Estimated by a model fitted to DFT

Calculations on Sr substituting for Hf next to a Ni_i interstitial in HfO2 in Pca21 with ML-predicted HSE06 (remark: shallow levels aren't counted) yield a +1/0 transition level relative to the CBM (downward) of 4.45 eV.